Values estimated by a neural network for materials that may not exist (not simulated directly):

formula & symmetry & functional & E_f [eV/atom] \\
\hline
Ga3Li2Ru2 & C2/m & ML-DFT (r2SCAN) & -0.27 \\
AuNpBr6 & P-1 & ML-r2SCAN+rVV10 & -1.02 \\
Ba5Zn4V6O24 & I4122 & ML-r2SCAN+U & -2.67 \\
SrCuGa3Bi4 & P-43m & ML-r2SCAN+rVV10 & -0.08 \\
CoNi4In & C2/m & ML-DFT (r2SCAN) & 0.03 \\
TaNb2Mn8Al & Pmma & ML-DFT (r2SCAN) & -0.04 \\
K5InO4 & Pbca & ML-DFT (r2SCAN) & -1.47 \\
C20H12O5W & P-1 & ML-r2SCAN+rVV10 & -0.17 \\